Neural-network predictions for possibly hypothetical materials (not simulated directly)

| Compound | Method | Remark | CBM of the second layer relative to the first layer [eV] |
|---|---|---|---|
| PbSnO3/NaSbO3, pseudomorphic on BiScO3(001) | an ML model of a dielectric-dependent hybrid with spin–orbit coupling | this method failed a lab check | -1.44 |
| AgTa0.75Sb0.25O3/Ba0.5Sr0.5HfO3, pseudomorphic on SrZr0.25Hf0.75O3(001) | an ML model of a dielectric-dependent hybrid with spin–orbit coupling | this method failed a lab check | 2.00 |
| PbZr0.75Ti0.25O3/Ba0.5Ca0.5ZrO3 on SrZr0.5Sn0.5O3(001) | an ML model of a dielectric-dependent hybrid with spin–orbit coupling | this method failed a lab check | 1.07 |
| β-Al0.75Ga1.25O3/β-Al0.75In0.5Ga0.75O3 on β-Ga2O3(001) | an ML model of a dielectric-dependent hybrid with spin–orbit coupling | this method failed a lab check | -0.57 |